Rough figures, taken from calculations and perturbed at random

Compound; Symmetry; System; Theory; Remark; Result
SiGe; -; Ca on interstitial sites in charge state +2, ordered zinc-blende; approximate r2SCAN; -; energy barrier for diffusion (excluding formation) (in all three dimensions) 1.26 eV
monoclinic HfO2; -; Cu_i interstitial beside a Sn_Hf substitution; approximate HSE06; -; binding energy of the complex formed via Sn_Hf(0) + Cu_i(+2) → Sn_Hf–Cu_i(+2) -0.1 eV
hexagonal La2O3; -; N_O bound to a nearest-neighbour O vacancy with charge +1; approximate r2SCAN; -; migration enthalpy (within the (0 0 1) plane) 0.73 eV
zircon-type ZrSiO4; -; Y substituting for Zr paired with Y in place of one Zr atom; approximate HSE06; -; (0/-1) level measured from the valence band maximum 0.5 eV
α-Al2O3; -; Y substituting for Al; approximate HSE06; -; (+1/0) level measured from the valence band maximum 0.51 eV
AlN; P63mc; interstitial O atom with charge 0, wurtzite; approximate r2SCAN; -; diffusion barrier (in all three dimensions) 1.66 eV
BN; F-43m; Mg on the B site paired with a vacancy on the N site; approximate HSE06; -; location of ε(-1/-2) above the valence band edge 5.89 eV
beta-Ga2O3; -; C on O's site next to F on O's site; approximate HSE06; -; binding energy for E_F pinned at mid-gap -0.66 eV
2H-MoS2; P63/mmc; nearest-neighbour configuration of one Ti atom in place of a host Mo atom and the Se_S substitutional defect; approximate HSE06; -; -1/-2 ionization level above the VBM 0.14 eV
Si; -; Zr_int, q = +1, diamond-cubic, unpaired electrons: 3; approximate r2SCAN; "If the spin changes on the way, to 1 unpaired electrons, the barrier in r2SCAN could be as low as 2.15 eV; If the spin changes on the way, to 1 unpaired electrons, the barrier in HSE06 could be as low as 2.20 eV"; migration barrier (in all three dimensions) 2.5 eV
α-quartz SiO2; -; extra Li atom between lattice sites as a nearest neighbour of one Mg atom in place of a host Si atom; approximate HSE06; the host may rearrange around Mg_Si(0); binding energy (attraction positive) for Mg_Si(0) + Li_i(+1) → Mg_Si–Li_i(+1) 0.54 eV
4H-SiC; -; As on Si's site next to interstitial C; approximate HSE06; -; charge transition level (+2/+1) below the conduction band minimum 2.44 eV
C; Fd-3m; H(i) [+1], diamond-cubic; approximate r2SCAN; -; migration barrier (in all three dimensions) 0.07 eV
rutile SnO2; -; one Zn atom in place of a host Sn atom and an empty O lattice site on neighbouring sites; approximate HSE06; -; energy lowering upon pairing, Zn_Sn(-1) + v_O(+2) → Zn_Sn–v_O(+1) 1.75 eV
zinc-blende ZnS; -; Ag on Zn's site next to Na on Zn's site; approximate HSE06; the host may rearrange around Ag_Zn–Na_Zn(+1); pair binding energy (Ag_Zn(+1) + Na_Zn(-1) + h⁺ → Ag_Zn–Na_Zn(+1)) 0.91 eV
HfZrO4; Pc; W on the Hf site beside a Sr atom occupying a Hf site, an ordered alloy; approximate HSE06; the host may rearrange around Sr_Hf–W_Hf(+2); binding energy of the pair in charge state +2 0.54 eV